Surrogate-model predictions

Formula, Functional, Remark, Work of separation [J/m²]
hexagonal Ti2GaC(0001) grown on cubic CdF2(110), estimated r²SCAN+rVV10, this method failed a lab check: work of separation, 3.9